CdAlAsS (space group R3m) was studied in ML-HSE06, where its cell volume per atom equals 24.0 Å^3/atom.